Learned estimates of DFT results for materials that may not exist (not simulated directly):

Q: What does ML-r2SCAN meta-GGA give for Bi1 O6 Pa1 (space group I4/m, tetragonal)?
A: The electron effective mass is 0.72 m_e.

Task: estimate the ML-r2SCAN meta-GGA result for Dy11 O24 Y5 (space group P1, triclinic).
Answer: electron effective mass 0.55 m_e

Task: estimate the ML-r²SCAN+U+rVV10 result for K2Mn3Tl5Cl13 (space group Cm).
Answer: electron effective mass 5.0 m_e

Q: What does ML-r²SCAN+U give for Mo1 O7 P2 Tl1 (space group P2_1/c, monoclinic)?
A: The electron effective mass is 2.40 m_e.

Q: What does ML-r2SCAN meta-GGA give for Cs2ZnGa3Ag2F16 (space group P21)?
A: The electron effective mass is 16.3 m_e.

Q: What does ML-r2SCAN meta-GGA give for PtSnSiO6 (space group P-31c)?
A: The electron effective mass is 0.86 m_e.

Task: estimate the ML-r²SCAN+rVV10 result for I1 Sb3 Zn2 (space group C2/c, monoclinic).
Answer: electron effective mass 0.264 m_e

Task: estimate the ML-r2SCAN meta-GGA result for Tm4Si2O7S3 (space group I41/amd).
Answer: electron effective mass 1.37 m_e

Q: What does ML-r²SCAN+rVV10 give for Be1 Cd2 Mg1 S4 (space group P1, triclinic)?
A: The electron effective mass is 0.255 m_e.

Q: What does ML-r²SCAN+rVV10 give for RbGeSbBr6 (space group P312)?
A: The electron effective mass is 0.79 m_e.

Q: What does ML-r2SCAN meta-GGA give for Ag3 Ge1 La15 S2 Se24 (space group P1, triclinic)?
A: The electron effective mass is 1.20 m_e.

Task: estimate the ML-r2SCAN meta-GGA result for Al1 Cu2 Ga1 S2 Te2 (space group C2, monoclinic).
Answer: electron effective mass 0.206 m_e

Task: estimate the ML-r²SCAN+rVV10 result for NNa4(Na3PO4)(Na2PO4) (space group P21/c).
Answer: electron effective mass 0.49 m_e

Task: estimate the ML-r²SCAN+U+rVV10 result for Cl8 H2 Mn1 Pb1 (space group C2/m, monoclinic).
Answer: electron effective mass 4.1 m_e

Q: What does ML-r²SCAN+U+rVV10 give for Mo2 O8 Sn1 (space group P-1, triclinic)?
A: The electron effective mass is 1.97 m_e.

Task: estimate the ML-HSE06 with spin-orbit coupling where it matters, over all directions result for Hf15 O32 Re1 (space group P1, triclinic).
Answer: electron effective mass 14.2 m_e

Q: What does ML-r2SCAN meta-GGA give for La1 Mg3 N3 (space group I4_132, cubic)?
A: The electron effective mass is 0.51 m_e.

Task: estimate the ML-r2SCAN meta-GGA result for Ag3 F22 Na4 Y5 (space group P-3, trigonal).
Answer: electron effective mass 0.73 m_e

Q: What does ML-r2SCAN meta-GGA give for K2Se (space group Fm-3m)?
A: The electron effective mass is 0.34 m_e.

Q: What does ML-r²SCAN+rVV10 give for C3H16Cd2N2O14S3 (space group P-1, triclinic)?
A: The electron effective mass is 0.74 m_e.

Q: What does ML-r2SCAN meta-GGA give for Cs2 O3 Zn2 (space group C2/m, monoclinic)?
A: The electron effective mass is 0.34 m_e.

Task: estimate the ML-r2SCAN meta-GGA result for BiTe3S9 (space group Cc).
Answer: electron effective mass 2.55 m_e

Task: estimate the ML-r²SCAN+rVV10 result for Br7 Cl1 Co1 Se2 Ta3 (space group P6_3mc, hexagonal).
Answer: electron effective mass 4.9 m_e

Q: What does ML-r²SCAN+rVV10 give for C15H9ClO (space group P2_1, monoclinic)?
A: The electron effective mass is 6.0 m_e.